TiN(001)/YF3(001)
functional: ML-r2SCAN+rVV10
remark: this method failed a lab check
contact angle: 119 degrees